Estimated by a model fitted to DFT

ML-predicted HSE06 gives one Mg atom in place of a host Ti atom immediately neighbouring substitutional Fe on the Ti site in rutile TiO2 (remark: shallow levels aren't counted) a ε(-2/-3) − E_V of 1.1 eV. estimated HSE06 gives S in place of one C atom next to a Mn atom at an interstitial site in diamond a fixed-charge binding energy (q = +2) of 0.17 eV. estimated HSE06 gives the first-neighbour pair formed by an extra Ga atom between lattice sites and an extra Na atom between lattice sites in beta-Ga2O3 an energy released by the reaction Ga_i(+1) + Na_i(+1) → Ga_i–Na_i(+2) of -0.18 eV. estimated HSE06 predicts that the Bi_Ge-V_Ge pair in diamond-cubic Ge has a neutral binding energy of 1.91 eV. estimated HSE06 gives the Ga interstitial as a nearest neighbour of an extra Li atom between lattice sites in alpha-GaN (remark: shallow levels aren't counted) a (+2/0) level measured from the valence band maximum of 2.95 eV. estimated HSE06 predicts that the Cl_O-V_O complex in zircon-type HfSiO4 has a binding energy (attraction positive) for Cl_O(+1) + v_O(-1) → Cl_O–v_O(0) of 1.22 eV. ML-predicted HSE06 predicts that interstitial F in the first coordination shell of Zr substituting for Al in alpha-Al2O3 has a binding energy of the pair in charge state -2 of 0.41 eV. ML-estimated HSE06 predicts that Al on the Ge site next to interstitial Be in rutile GeO2 has a binding energy of the +1 complex of 1.08 eV. ML-HSE06 predicts that the N_O-F_i pair in rutile SnO2 in P42/mnm (remark: shallow levels aren't counted) has a transition level above valence band (+4/+2) of 0.88 eV. ML-predicted HSE06 predicts that the C_N-Mn_i pair in orthorhombic Si2N2O has a complex binding energy, C_N(0) + Mn_i(+1) → C_N–Mn_i(+1) of 1.99 eV. ML-predicted HSE06 gives the K_Zr-F_i complex in baddeleyite (ZrO2) (remark: shallow levels aren't counted) a 0/-2 level, VBM-referenced of 1.28 eV. ML-estimated HSE06 predicts that the F_O-Ni_i pair in monoclinic HfO2 in P21/c has an energy gain upon F_O(-1) + Ni_i(-2) → F_O–Ni_i(-3) of 0.94 eV.